MgAu₃Zn₂ (P4/mmm, tetragonal) was studied in ML-DFT-r2SCAN, where its elastic shear modulus equals 25.4 GPa. CuInAs₂Se₆ (P31c, trigonal) was studied in ML-DFT-r2SCAN, where its elastic shear modulus equals 11.2 GPa. Within ML-r2SCAN+rVV10, CaMgSnSb₂ (Cmc2₁, orthorhombic) is found to have an elastic shear modulus of 18.8 GPa. Within ML-DFT-r2SCAN, LuRuF₆ (Pmn2₁, orthorhombic) is found to have an elastic shear modulus of 30.4 GPa. Within ML-DFT-r2SCAN, SrTi₇N₈ (Fm3̄m, cubic) is found to have an elastic shear modulus of 170 GPa. Within ML-DFT-r2SCAN, Sr₂Ag₂Ge (C2/c, monoclinic) is found to have an elastic shear modulus of 20.9 GPa. Na2FeF4 (Pmmm) was studied in ML-r2SCAN+U, where its elastic shear modulus equals 23.2 GPa. K₂AgTaTe₄ (Fddd, orthorhombic) was studied in ML-r2SCAN+rVV10, where its elastic shear modulus equals 6.6 GPa. Rb5AgO2S (I4/mcm) was studied in ML-r2SCAN+rVV10, where its elastic shear modulus equals 11.4 GPa. Within ML-r2SCAN+rVV10, AgInAl₂Se₄ (I422, tetragonal) is found to have an elastic shear modulus of 18.7 GPa. Within ML-r2SCAN+U, Sr₃Cr₂O₆ (R3̄c, rhombohedral) is found to have an elastic shear modulus of 74 GPa. Within ML-DFT-r2SCAN, Y₄AsPCl₆ (P2, monoclinic) is found to have an elastic shear modulus of 17.0 GPa. Within ML-r2SCAN+rVV10, C₁₂H₁₂Eu₂O₁₆ (P2₁/c, monoclinic) is found to have an elastic shear modulus of 16.7 GPa. Within ML-DFT-PBEsol, ZnZrN₂ (R3̄m, rhombohedral) is found to have an elastic shear modulus of 64 GPa. Within ML-DFT-r2SCAN, La2SeSCl2 (C2/m) is found to have an elastic shear modulus of 18.0 GPa. Mn₂GeC (P6₃/mmc, hexagonal) was studied in ML-DFT-r2SCAN, where its elastic shear modulus equals 85 GPa.